Surrogate-model predictions

film of CaAg (010) (Cmcm) on SrIn<sub>2</sub>P<sub>2</sub> (0001) (P6<sub>3</sub>/mmc) by ML-estimated r2SCAN+rVV10 (remark: this method failed a lab check: work of separation) → W<sub>sep</sub> 1.7 J/m²
film of Ca<sub>2</sub>SnO<sub>4</sub> (101) (Pbam) on CdF<sub>2</sub> (110) (Fm-3m) by ML-estimated r2SCAN+rVV10 → W<sub>sep</sub> 1.3 J/m²
P212121 As2O5(110) on P3121 GaPO4(0001) by ML-estimated r2SCAN+rVV10 → W<sub>sep</sub> 1.4 J/m²
film of Ag<sub>2</sub>F (01-11) (P-3m1) on Y<sub>3</sub>Ge<sub>5</sub> (001) (Fdd2) by ML-estimated r2SCAN+rVV10 → W<sub>sep</sub> 1.7 J/m²
film of AlB<sub>2</sub> (0001) (P6/mmm) on Cu<sub>2</sub>O (111) (Pn-3m) by ML-estimated r2SCAN+rVV10 (remark: this method failed a lab check: work of separation) → W<sub>sep</sub> 2.7 J/m²
film of Au (110) (Fm-3m) on In (110) (I4/mmm) by ML-estimated r2SCAN+rVV10 → W<sub>sep</sub> 2.1 J/m²
I4/mcm Zr2Si(001) on C2/m Y2Si2O7(110) by ML-estimated r2SCAN+rVV10 (remark: this method failed a lab check: work of separation) → W<sub>sep</sub> 1.7 J/m²
film of CrN (100) (Fm-3m) on KNbO<sub>3</sub> (100) (Amm2) by ML-estimated r2SCAN+rVV10 → W<sub>sep</sub> 0.7 J/m²
film of Pt<sub>3</sub>Si (10-1) (C2/m) on SrHg (110) (Pm-3m) by ML-estimated r2SCAN+rVV10 → W<sub>sep</sub> 2.5 J/m²
film of Hf<sub>3</sub>Si<sub>2</sub> (100) (P4/mbm) on CoSn (20-21) (P6/mmm) by ML-estimated r2SCAN+rVV10 → W<sub>sep</sub> 3.2 J/m²
film of PtSe<sub>2</sub> (0001) (P-3m1) on MoP (0001) (P-6m2) by ML-estimated r2SCAN+rVV10 → W<sub>sep</sub> 2.6 J/m²
P63/mmc Co(10-10) on P-62m Pd2Si(10-10) by ML-estimated r2SCAN+rVV10 → W<sub>sep</sub> 3.4 J/m²
Ga (010) deposited on B-terminated ScB<sub>2</sub> (0001) (aluminium diboride type) by ML-estimated r2SCAN+rVV10 (remark: this method has passed no lab check, and failed one on pairs that react) → W<sub>sep</sub> 3.1 J/m²
film of Sr (0001) (P6<sub>3</sub>/mmc) on PdGe (011) (Pnma) by ML-estimated r2SCAN+rVV10 → W<sub>sep</sub> 2.2 J/m²
F-43m GaP(100) on Pm-3m K3AuO(110) by ML-estimated r2SCAN+rVV10 → W<sub>sep</sub> 1 J/m²
film of La<sub>2</sub>Zr<sub>2</sub>O<sub>7</sub> (110) (Fd-3m) on Sr<sub>3</sub>P<sub>2</sub>O<sub>8</sub> (01-12) (R-3m) by ML-estimated r2SCAN+rVV10 → W<sub>sep</sub> 1 J/m²